# Values estimated by a neural network for materials that may not exist (not calculations)

ML-DFT (r2SCAN) predicts that Sb dissolved in Cu at 700 K has a free energy of segregation to grain boundaries of -0.7 eV. ML-DFT (r2SCAN) predicts that Mg in Co at 450 K has a free energy of segregation to grain boundaries of -0.5 eV. ML-DFT (r2SCAN) predicts that Te dissolved in Co at 550 K has a free energy of segregation to grain boundaries of -0.9 eV. ML-DFT (r2SCAN) gives Cd in Co at 750 K a free energy of segregation to grain boundaries of -0.7 eV. ML-DFT (r2SCAN) gives Ni dissolved in Ti at 600 K a free energy of segregation to grain boundaries of -0.6 eV. ML-DFT (r2SCAN) gives Sr dissolved in Cu at 400 K a free energy of segregation to grain boundaries of -2.0 eV. ML-DFT (r2SCAN) predicts that P dissolved in Pd at 600 K has a free energy of segregation to grain boundaries of -1.3 eV. ML-DFT (r2SCAN) predicts that Sb dissolved in Au at 650 K has a free energy of segregation to grain boundaries of -0.3 eV. ML-DFT (r2SCAN) predicts that Zr dissolved in Co at 650 K has a free energy of segregation to grain boundaries of -1.0 eV. ML-DFT (r2SCAN) predicts that Zn dissolved in Ru at 550 K has a free energy of segregation to grain boundaries of -0.5 eV. ML-DFT (r2SCAN) predicts that Cr dissolved in Ag at 400 K has a free energy of segregation to grain boundaries of 0.0 eV. ML-DFT (r2SCAN) gives Mn dissolved in Cu at 450 K a free energy of segregation to grain boundaries of -0.2 eV. ML-DFT (r2SCAN) gives Mg dissolved in Co at 600 K a free energy of segregation to grain boundaries of -0.5 eV. ML-DFT (r2SCAN) predicts that Cd in Cu at 450 K has a free energy of segregation to grain boundaries of -0.5 eV. ML-DFT (r2SCAN) gives F in Cu at 700 K a free energy of segregation to grain boundaries of -0.9 eV. ML-DFT (r2SCAN) predicts that N dissolved in Ni at 400 K has a free energy of segregation to grain boundaries of -0.9 eV. ML-DFT (r2SCAN) predicts that B dissolved in Mo at 850 K has a free energy of segregation to grain boundaries of -2.9 eV. ML-DFT (r2SCAN) gives Pb dissolved in Ag at 850 K a free energy of segregation to grain boundaries of -0.3 eV. ML-DFT (r2SCAN) predicts that F dissolved in Au at 800 K has a free energy of segregation to grain boundaries of -0.4 eV. ML-DFT (r2SCAN) gives Sn in Rh at 750 K a free energy of segregation to grain boundaries of -0.5 eV. ML-DFT (r2SCAN) gives lithium in hexagonal close-packed cobalt at 750 K a free energy of segregation to grain boundaries of -0.2 eV. ML-DFT (r2SCAN) predicts that Y dissolved in Cu at 750 K has a free energy of segregation to grain boundaries of -1.4 eV. ML-DFT (r2SCAN) gives H dissolved in Cu at 500 K a free energy of segregation to grain boundaries of -0.2 eV. ML-DFT (r2SCAN) gives Ru dissolved in Al at 650 K a free energy of segregation to grain boundaries of -0.5 eV.